Surrogate-model predictions

2H-WS2 (P63/mmc), Ge on W's site next to Ti on W's site / estimated hybrid DFT (HSE06) (remark: shallow levels aren't counted) / (0/-1) acceptor level below the conduction band 1.45 eV
AlN (aluminum nitride) (P6<sub>3</sub>mc), V<sub>N</sub>-mediated Se<sub>N</sub> diffusion, wurtzite, 2+ charge state / ML-estimated DFT (r2SCAN) / migration barrier 4.8 eV
wurtzite GaN (P6<sub>3</sub>mc), complex formed by substitutional chlorine on the nitrogen site and a gallium-site vacancy (Cl<sub>N</sub>–V<sub>Ga</sub>) / ML-estimated hybrid DFT (HSE06) (remark: shallow levels aren't counted) / (+1/0) donor level above the valence band 1.01 eV
monoclinic HfO<sub>2</sub>, complex formed by substitutional nitrogen on the oxygen site and substitutional scandium on the hafnium site (N<sub>O</sub>–Sc<sub>Hf</sub>) / ML-predicted hybrid DFT (HSE06) (remark: shallow levels aren't counted) / (+5/+4) transition level below the conduction band 5.33 eV
θ-Al2O3 (C2/m), Nb on Al's site next to Sc on Al's site / ML-hybrid DFT (HSE06) / pair binding energy (Nb<sub>Al</sub><sup>••</sup> + Sc<sub>Al</sub><sup>×</sup> ⇌ (Nb<sub>Al</sub>–Sc<sub>Al</sub>)<sup>••</sup>, > 0 is attractive) 0.08 eV
h-BN, complex formed by a boron-on-nitrogen antisite defect and substitutional fluorine on the nitrogen site (B<sub>N</sub>–F<sub>N</sub>) / ML-estimated hybrid DFT (HSE06) / pair binding energy (B<sub>N</sub><sup>×</sup> + F<sub>N</sub><sup>••</sup> ⇌ (B<sub>N</sub>–F<sub>N</sub>)<sup>••</sup>, > 0 is attractive) 0.56 eV
quartz (SiO<sub>2</sub>) (P3<sub>2</sub>21), complex formed by substitutional hafnium on the silicon site and substitutional sulfur on the oxygen site (Hf<sub>Si</sub>–S<sub>O</sub>) / ML-estimated hybrid DFT (HSE06) / pair binding energy (Hf<sub>Si</sub><sup>×</sup> + S<sub>O</sub><sup>••</sup> ⇌ (Hf<sub>Si</sub>–S<sub>O</sub>)<sup>••</sup>, > 0 is attractive) 1.87 eV
β-Si<sub>3</sub>N<sub>4</sub>, complex formed by substitutional hafnium on the silicon site and substitutional antimony on the silicon site (Hf<sub>Si</sub>–Sb<sub>Si</sub>) / ML-hybrid DFT (HSE06) (remark: shallow levels aren't counted) / (+1/-1) transition level below the conduction band 2.42 eV